Approximate values from a learned model for known or invented materials (not calculations)

| Formula | Symmetry | System | Method | Remark | Result |
|---|---|---|---|---|---|
| zircon-type hafnium(IV) silicate | - | interstitial H | an ML model of the study of a defect (r2SCAN, against HSE06's band edges) | further charges may be stable | defect's formation energy in mid-gap, under the growth that favours it 1.84 eV |
| NiTe2 contact to MoS2 monolayer | - | - | ML-r2SCAN+rVV10 | - | unrelaxed work of separation 0.30 J/m² |
| Sn2RuCa2 | C2/m | (110) face | ML-r²SCAN | - | adsorption energy of S by r2SCAN -2.40 eV |
| monolayer BiOI on PdBi2 | - | - | ML-r2SCAN+rVV10 | - | unrelaxed work of separation 0.29 J/m² |
| GaBe2CuSe4 | Pmn2_1 | (110) face | ML-r²SCAN | - | surface energy 0.37 J/m² |
| non-crystalline 71ZrO2·29Ta2O5 | - | - | ML-r2SCAN+rVV10 | a learned potential made the glass | density 6.71 g/cm³ |
| non-crystalline 48.8In2O3·26.4SnO2·18.6ZnO·6.2Al2O3 | - | - | ML-r2SCAN+rVV10 | a learned potential made the glass | density 6.49 g/cm³ |
| amorphous Ba52Nb48 oxide | - | - | ML-r2SCAN+rVV10 | a learned potential made the glass | density 4.95 g/cm³ |
| film of P6_3/mmc Nb2AlC(0001) on Fm-3m Mg2Sn(110) | - | - | ML-r2SCAN+rVV10 | this method failed a lab check | work of separation 2.76 J/m² |
| In3Au3Sr | Pmmn | - | ML-r²SCAN | - | predicted band gap 0.00 eV |
| Hg0.125Zn0.875Se0.3125Te0.6875/Hg0.4375Cd0.5625S0.6875Te0.3125 on InP(110) | - | - | ML-HSE06 + SOC | this method failed a lab check | hole barrier from the first layer into the second 0.24 eV |
| Mg5Pb5Ag8Li2Se20 | I-4 | (120) face | ML-r²SCAN | - | ionization potential 5.42 eV |
| Fm-3m CaS(100)/Fm-3m Li2Se(111) heterojunction | - | - | ML-r2SCAN+rVV10 with HSE06 band edges | - | valence offset (film less substrate) -0.32 eV |
| HfAg2 | Cmmm | (100) surface | ML-RPBE | - | adsorption energy of H by RPBE -0.24 eV |
| V2MnBaO8 | P-3 | - | ML-r2SCAN+U | - | mean electron effective mass 8.7 electron masses |
| LiCrBr4 | P2/m | - | ML-r2SCAN+rVV10 | - | shear modulus 12.6 GPa |
| TlV2N | P6_3/mmc | - | ML-GGA-PBEsol | - | shear modulus 72 GPa |
| YSrGe | I4/mmm | (112) face | ML-r²SCAN | - | surface energy 0.77 J/m² |
| ordered GaAs0.75P0.25 | P-43m | Zn substituting for Ga, in the growth that favours it most | ML-r2SCAN with HSE06 band edges | further charges may be stable | formation energy with Fermi level in mid gap -0.18 eV |
| W(110) on MgGa2O4(001) (spinel structure) | - | - | ML-r2SCAN+rVV10 with HSE06 band edges | - | electron barrier 1.22 eV |
| BaNiTiS3 | Cmcm | - | ML-r²SCAN | - | shear modulus 44.5 GPa |
| ordered Ba0.5Sr1.5GaO3Cl | P-42_1m | - | ML-r2SCAN+rVV10 | - | shear modulus 40.2 GPa |
| Ta2N3 | R-3m | - | ML-r²SCAN | - | formation energy -1.03 eV per atom |
| C6H4CoN4O2 | P212121 | - | ML-r2SCAN+rVV10 | - | predicted band gap 1.56 eV |